Learned estimates of DFT results for known or invented materials.

compound	space group	theory	result
FePtInO6	P42nm	ML-r2SCAN+U and HSE06	electronic permittivity 13.8
TaY3Ge2O11	P-3m1	ML-r²SCAN	electronic permittivity by r2SCAN 4.20